compound  space group  theory  average LTC at 300 K excluding isotope scattering, from r2SCAN Boltzmann transport calculations [W m-1 K-1]
Zn3TeS2  Cc  ML-r2SCAN meta-GGA  14
Ca4Ta2O9  P-3c1  ML-r2SCAN meta-GGA  5